Estimated by a model fitted to DFT

Task: estimate the ML-predicted hybrid DFT (HSE06) result for a C$_{\mathrm{Si}}$-Zn$_{\mathrm{Si}}$ pair in β-trisilicon tetranitride (No. 176) (remark: shallow levels aren't counted).
Answer: transition level above valence band (+1/0) 0.22 eV

Q: What does ML-predicted hybrid DFT (HSE06) give for a Te$_{\mathrm{O}}$-O$_{\mathrm{i}}$ pair in cubic yttrium sesquioxide?
A: The binding energy (positive if they attract) (Te_O(+2) + O_i(0) → Te_O–O_i(+2)) is 2.92 eV.

Q: What does ML-hybrid DFT (HSE06) give for a Cd$_{\mathrm{Si}}$-Ga$_{\mathrm{Si}}$ pair in 4H-carborundum (remark: shallow levels aren't counted)?
A: The transition level above valence band (-1/-2) is 1.06 eV.

Q: What does ML-predicted DFT (r2SCAN) give for W hopping between interstitial positions in corundum aluminum(III) oxide (charge state +3)?
A: The migration barrier is 3.56 eV.

Q: What does ML-hybrid DFT (HSE06) give for Hf on Si's site next to S on O's site in α-quartz SiO2 (P3221) (remark: shallow levels aren't counted)?
A: The transition level above valence band (+2/+1) is 1.23 eV.

Q: What does ML-hybrid DFT (HSE06) give for an I$_{\mathrm{F}}$-Ti$_{\mathrm{Ca}}$ pair in cubic calcium difluoride (remark: shallow levels aren't counted)?
A: The transition level above valence band (-1/-2) is 9.21 eV.

Q: What does surrogate DFT (r2SCAN) give for vacancy-assisted diffusion of substitutional vanadium on N sites in rock-salt titanium(III) nitride?
A: The migration barrier is 3.78 eV.

Task: estimate the ML-estimated hybrid DFT (HSE06) result for Mn hopping between interstitial positions in cuprite red copper oxide (charge state +2).
Answer: migration barrier 0.44 eV

Q: What does ML-estimated hybrid DFT (HSE06) give for a La$_{\mathrm{Mo}}$-Fe$_{\mathrm{i}}$ pair in molybdenite (moly disulfide) (No. 194) (remark: shallow levels aren't counted)?
A: The transition level below conduction band (+1/0) is 0.58 eV.

Q: What does surrogate hybrid DFT (HSE06) give for B on Hf's site next to Ga on Si's site in HfSiO4 (I41/amd) (remark: shallow levels aren't counted)?
A: The transition level above valence band (+1/0) is 0.53 eV.

Task: estimate the surrogate hybrid DFT (HSE06) result for an In$_{\mathrm{Al}}$-Na$_{\mathrm{Al}}$ pair in cubic aluminium arsenide (remark: shallow levels aren't counted).
Answer: transition level above valence band (-1/-2) 0.78 eV

Task: estimate the ML-predicted hybrid DFT (HSE06) result for interstitial Mn next to interstitial Mn in diamond cubic Si (Fd-3m).
Answer: binding energy (positive if they attract) (Mn_i(0) + Mn_i(+1) → Mn_i–Mn_i(+1)) 1.04 eV

Task: estimate the ML-predicted hybrid DFT (HSE06) result for vacancy-assisted diffusion of substitutional La on Be sites in wurtzite beryllium monoxide (charge state -1).
Answer: migration barrier 3.21 eV

Task: estimate the surrogate hybrid DFT (HSE06) result for a Be$_{\mathrm{Ga}}$-Nb$_{\mathrm{Ga}}$ pair in monoclinic gallium sesquioxide.
Answer: binding energy (positive if they attract) (Be_Ga(0) + Nb_Ga(+2) → Be_Ga–Nb_Ga(+2)) 0.24 eV

Task: estimate the estimated hybrid DFT (HSE06) result for a Ti$_{\mathrm{Ga}}$-K$_{\mathrm{i}}$ pair in wurtzite gallium mononitride.
Answer: binding energy (positive if they attract) (Ti_Ga(+1) + K_i(+1) → Ti_Ga–K_i(+2)) -0.33 eV

Q: What does estimated hybrid DFT (HSE06) give for Ca on In's site next to K on Zn's site in InGaZnO4 (P2/m) (an ordered alloy)?
A: The binding energy (positive if they attract) (Ca_In(0) + K_Zn(+1) → Ca_In–K_Zn(+1)) is 0.48 eV.

Task: estimate the surrogate DFT (r2SCAN) result for vacancy-assisted diffusion of substitutional Zr on Ga sites in zinc-blende gallium(III) antimonide (charge state -1).
Answer: migration barrier 1.91 eV

Task: estimate the surrogate hybrid DFT (HSE06) result for an Y$_{\mathrm{Zn}}$-Na$_{\mathrm{i}}$ pair in B4 zinc monoxide.
Answer: binding energy (positive if they attract) (Y_Zn(+1) + Na_i(+1) → Y_Zn–Na_i(+2)) -0.45 eV

Task: estimate the ML-predicted hybrid DFT (HSE06) result for a Sc$_{\mathrm{Zr}}$-K$_{\mathrm{i}}$ pair in monoclinic zirconium(IV) oxide.
Answer: binding energy (positive if they attract) (Sc_Zr(-1) + K_i(+1) → Sc_Zr–K_i(0)) 0.51 eV

Q: What does estimated hybrid DFT (HSE06) give for a Cl$_{\mathrm{N}}$-Mn$_{\mathrm{i}}$ pair in wurtzite aluminium nitride?
A: The binding energy (positive if they attract) (Cl_N(+2) + Mn_i(0) → Cl_N–Mn_i(+2)) is 0.16 eV.

Q: What does surrogate hybrid DFT (HSE06) give for W migration by the interstitial mechanism in ZnTe (F-43m) (zinc-blende, charge +2)?
A: The migration barrier is 1.3 eV.

Q: What does ML-estimated hybrid DFT (HSE06) give for an I$_{\mathrm{N}}$-Re$_{\mathrm{B}}$ pair in h-boron nitride (No. 194)?
A: The binding energy (positive if they attract) (between neutral defects) is 2.9 eV.

Task: estimate the surrogate hybrid DFT (HSE06) result for a Sr$_{\mathrm{Hf}}$-Na$_{\mathrm{i}}$ pair in hafnium(IV) oxide (No. 29).
Answer: binding energy (positive if they attract) (Fermi level at the host's own trapped hole's level) -0.11 eV

Task: estimate the ML-hybrid DFT (HSE06) result for a Sn$_{\mathrm{In}}$-Mn$_{\mathrm{i}}$ pair in zinc-blende indium monophosphide (remark: shallow levels aren't counted).
Answer: transition level above valence band (+2/+1) 0.67 eV